Machine-learning estimates, not calculations

P6/mmm LaZn5(11-21) on 4H SiC(10-10) by ML-predicted r2SCAN+rVV10 (remark: this method failed a lab check: work of separation) => work of separation W$_{sep}$ 2.67 J m⁻²
CuS$_{2}$ (100)/Nb$_{3}$Sn (100) stack by ML-predicted r2SCAN+rVV10 => work of separation W$_{sep}$ 3.78 J m⁻²
P2/c InNbO4(010) on P212121 ZnO2H2(001) by ML-predicted r2SCAN+rVV10 => work of separation W$_{sep}$ 1.73 J m⁻²
ZnGa$_{2}$O$_{4}$ (100)/SiC (100) (F$\bar{4}$3m) stack by ML-predicted r2SCAN+rVV10 => work of separation W$_{sep}$ 5.38 J m⁻²
VTc (110)/MnPS$_{3}$ (001) stack by ML-predicted r2SCAN+rVV10 (remark: this method failed a lab check: work of separation) => work of separation W$_{sep}$ 2.09 J m⁻²
Al (110)/cubic La (110) stack by ML-predicted r2SCAN+rVV10 => work of separation W$_{sep}$ 2.31 J m⁻²
Mg (0001) bonded to ScN (001) (rock salt type) by ML-predicted r2SCAN+rVV10 (remark: this method failed its lab check) => work of separation W$_{sep}$ 0.97 J m⁻²
BaMoO$_{3}$ (111)/TaGe$_{2}$ (0001) stack by ML-predicted r2SCAN+rVV10 => work of separation W$_{sep}$ 2.93 J m⁻²